Properties predicted by machine learning for possibly hypothetical materials:

With ML-r2SCAN shifted to the HSE06 gap, we obtain for SrGaO(BO<sub>3</sub>) (space group Pccn) a direct absorption edge (α = 1 μm⁻¹) of 6.05 eV.
With ML-r2SCAN+U shifted to the HSE06 gap, we obtain for AgAs(SO<sub>4</sub>)<sub>2</sub> (space group R-3) a direct absorption edge (α = 1 μm⁻¹) of 5.25 eV.
With ML-r2SCAN shifted to the HSE06 gap, we obtain for SrBi<sub>12</sub>Sb<sub>2</sub>PbO<sub>26</sub> (space group Imm2) a direct absorption edge (α = 1 μm⁻¹) of 3.29 eV.
With ML-r2SCAN+rVV10 shifted to the HSE06 gap, we obtain for Cs<sub>2</sub>YGaI<sub>6</sub> (space group Fm-3m) a direct absorption edge (α = 1 μm⁻¹) of 3.29 eV.
Calculations on PrYAg2Se4 (space group R-3m) with ML-r2SCAN shifted to the HSE06 gap yield a direct absorption edge (α = 1 μm⁻¹) of 2.68 eV.
With ML-r2SCAN+rVV10 shifted to the HSE06 gap, we obtain for Rb<sub>2</sub>Sr<sub>2</sub>LiInHg<sub>2</sub>Sb<sub>6</sub> (space group F-43m) a direct absorption edge (α = 1 μm⁻¹) of 0.75 eV.
With ML-r2SCAN+rVV10 shifted to the HSE06 gap, we obtain for VAt2 (space group P-3m1) a direct absorption edge (α = 1 μm⁻¹) of 3.37 eV.
With ML-r2SCAN+rVV10 shifted to the HSE06 gap, we obtain for InHgPaCl<sub>6</sub> (space group P-31c) a direct absorption edge (α = 1 μm⁻¹) of 2.11 eV.
Calculations on NpSe2BrCl (space group P-1) with ML-r2SCAN+rVV10 shifted to the HSE06 gap yield a direct absorption edge (α = 1 μm⁻¹) of 1.73 eV.
Calculations on Sr<sub>3</sub>BP<sub>3</sub> (space group P4/mmm) with ML-r2SCAN shifted to the HSE06 gap yield a direct absorption edge (α = 1 μm⁻¹) of 1.48 eV.
Calculations on CuGaSiTe4 (space group I-4) with ML-r2SCAN+rVV10 shifted to the HSE06 gap yield a direct absorption edge (α = 1 μm⁻¹) of 1.98 eV.
Calculations on Ba3WO6 (space group R-3) with ML-r2SCAN shifted to the HSE06 gap yield a direct absorption edge (α = 1 μm⁻¹) of 4.75 eV.
With ML-r2SCAN+U shifted to the HSE06 gap, we obtain for Sm<sub>2</sub>NiPtO<sub>6</sub> (space group P2<sub>1</sub>/c) a direct absorption edge (α = 1 μm⁻¹) of 3.75 eV.
Calculations on K<sub>2</sub>ZnNpSe<sub>4</sub> (space group P2/m) with ML-r2SCAN+rVV10 shifted to the HSE06 gap yield a direct absorption edge (α = 1 μm⁻¹) of 2.05 eV.
With ML-r2SCAN+rVV10 shifted to the HSE06 gap, we obtain for CsAcS<sub>2</sub> (space group R-3m) a direct absorption edge (α = 1 μm⁻¹) of 3.69 eV.
Calculations on Y2GeO5 (space group Cmcm) with ML-r2SCAN shifted to the HSE06 gap yield a direct absorption edge (α = 1 μm⁻¹) of 5.66 eV.
Calculations on C<sub>13</sub>H<sub>17</sub>BCl<sub>2</sub>N<sub>2</sub> (space group Cc) with ML-r2SCAN+rVV10 shifted to the HSE06 gap yield a direct absorption edge (α = 1 μm⁻¹) of 3.85 eV.
With ML-r2SCAN shifted to the HSE06 gap, we obtain for NdY<sub>3</sub>Se<sub>6</sub> (space group P2<sub>1</sub>/m) a direct absorption edge (α = 1 μm⁻¹) of 2.09 eV.
Calculations on CsAl3F10 (space group Pmma) with ML-r2SCAN shifted to the HSE06 gap yield a direct absorption edge (α = 1 μm⁻¹) of 9.76 eV.
Calculations on Mg2TlSbN4 (space group Pmn21) with ML-r2SCAN shifted to the HSE06 gap yield a direct absorption edge (α = 1 μm⁻¹) of 1.81 eV.
Calculations on Cs<sub>3</sub>TiOF<sub>5</sub> (space group I4mm) with ML-r2SCAN shifted to the HSE06 gap yield a direct absorption edge (α = 1 μm⁻¹) of 6.30 eV.
With ML-r2SCAN+rVV10 shifted to the HSE06 gap, we obtain for H<sub>5</sub>C<sub>2</sub>BrN<sub>2</sub>OF (space group P-1) a direct absorption edge (α = 1 μm⁻¹) of 4.45 eV.
With ML-r2SCAN shifted to the HSE06 gap, we obtain for CdTa(BF4)F6 (space group P21/c) a direct absorption edge (α = 1 μm⁻¹) of 8.27 eV.
Calculations on RaMoO<sub>3</sub> (space group Cm) with ML-r2SCAN+U shifted to the HSE06 gap yield a direct absorption edge (α = 1 μm⁻¹) of 1.41 eV.
With ML-r2SCAN+rVV10 shifted to the HSE06 gap, we obtain for NaAgCdCl<sub>4</sub> (space group Imma) a direct absorption edge (α = 1 μm⁻¹) of 4.27 eV.
With ML-r2SCAN shifted to the HSE06 gap, we obtain for Ca<sub>4</sub>Gd<sub>2</sub>O<sub>9</sub> (space group P2<sub>1</sub>/c) a direct absorption edge (α = 1 μm⁻¹) of 5.25 eV.
Calculations on Al5As2PSe3 (space group Pmm2) with ML-r2SCAN shifted to the HSE06 gap yield a direct absorption edge (α = 1 μm⁻¹) of 3.22 eV.
With ML-r2SCAN+rVV10 shifted to the HSE06 gap, we obtain for C14H16Cl2Br2O6 (space group P-1) a direct absorption edge (α = 1 μm⁻¹) of 4.35 eV.
Calculations on RbAgThS<sub>3</sub> (space group Cmcm) with ML-r2SCAN+rVV10 shifted to the HSE06 gap yield a direct absorption edge (α = 1 μm⁻¹) of 3.63 eV.
With ML-r2SCAN+U shifted to the HSE06 gap, we obtain for Tl<sub>2</sub>CuZnF<sub>6</sub> (space group P4/mmm) a direct absorption edge (α = 1 μm⁻¹) of 3.25 eV.
Calculations on Ba4SnAsS7 (space group Pmm2) with ML-r2SCAN+rVV10 shifted to the HSE06 gap yield a direct absorption edge (α = 1 μm⁻¹) of 1.55 eV.
Calculations on (C<sub>2</sub>H<sub>5</sub>)<sub>4</sub>(P<sub>4</sub>O<sub>12</sub>) (space group P-1) with ML-r2SCAN+rVV10 shifted to the HSE06 gap yield a direct absorption edge (α = 1 μm⁻¹) of 8.11 eV.